Estimated by a model fitted to DFT

crystal, theory, remark, ideal work of separation [J/m^2]
Zn(0001) on LiF(001) (rock salt structure), ML-predicted r2SCAN+rVV10, this method failed a lab check: a work of adhesion's change between two substrates, 0.25
hexagonal CrSi2(10-10) covered by tetragonal MoSi2(001), ML-predicted r2SCAN+rVV10, this method failed a lab check: work of separation, 3.35
orthorhombic Pt2Ge3(001) covered by orthorhombic PdSi(101), ML-predicted r2SCAN+rVV10, -, 2.23
rhombohedral BaTiO3(11-20) covered by cubic LaPd3(100), ML-predicted r2SCAN+rVV10, this method failed a lab check: work of separation, 1.29